Crystal & Space group & Functional & Estimated band gap [eV] \\
\hline
scandium vanadium carbide Sc3V11C12 & R-3 & ML-r2SCAN & 0.0 \\
C8H12CoI2O4S & Pmc2_1 & ML-r2SCAN+rVV10 & 1.7 \\